| Crystal | Functional | Remark | p-type Schottky barrier [eV] |
|---|---|---|---|
| P-3m1 TiSe2(0001) on Pn-3m GeCe2N4(111) | ML-r²SCAN+rVV10 with HSE06 band edges | this method failed a lab check | 0.8 |